Estimates, from a fitted model

ML-estimated ionization energy [electron volts]:
N11Ti6Yb3 is 4.7
CsK$_2$As is 1.8
AlS [P-6m2] is 6.6
BaMnSeF is 4.4
La$_6$EuTe$_3$N$_3$O$_3$ is 4.1
GeH$_6$CBr$_3$N is 6.2
Cs$_3$Lu$_2$YTe$_6$ is 4.2
KTl2CuF6 is 6.4
La$_{0.92}$Gd$_{0.08}$As is 3.9
GaSb$_{0.98}$As$_{0.02}$ is 4.9
Ga$_7$F$_5$ is 5.3
Cu$_{1.19}$Li$_{0.81}$S$_3$Sn is 5.7
Mn$_4$Se$_3$S$_2$ is 5.8
Ga4In9Sb13 is 4.8
SbBa2GaS6 is 6.1
AgLaSe$_2$ is 5.7
ZrS$_{0.54}$Se$_{1.46}$ is 6.4
H$_2$O$_4$IClN$_2$ is 7.7
KF$_{0.3}$Cl$_{0.7}$ is 7.9
CsCdS$_3$N$_3$O$_3$ is 6.3
RbSnBr$_3$ (rubidium tin bromide) is 6.2
Ba$_2$Mn$_2$GeS$_6$ is 5.4
SnIr$_3$I$_{11}$ is 5.7
Rb2ZrSe3 is 4.2